These calculated values have been blurred a little, so none is exact

At the approximate HSE06 level, vacancy-mediated Zr diffusion in HfO2 (Pca21) (polar orthorhombic, on Hf's site, paired with a vacancy of Hf, charge -4) (remark: The r2SCAN search in 96 sites also met a path whose top is at only about 2.3 eV) shows a migration enthalpy (within the (0 1 0) plane) of 2.45 eV.